Machine-learning estimates, not calculations

Within ML-estimated DFT-HSE06, Si on Hf's site next to Zn on Zr's site in HfZrO4 (space group Pc) (an ordered alloy) is found to have a binding energy Eb (Fermi level at the host's own trapped hole's level, isolated defects minus complex) of 0.74 eV.
A vacancy of O next to interstitial Hf in monoclinic HfO2 (space group P21/c) was studied in ML-predicted DFT-HSE06, where its binding energy Eb ((Vac_O-Hf_i)^4+ from Vac_O^1+ + Hf_i^3+, isolated defects minus complex) equals 0.55 eV.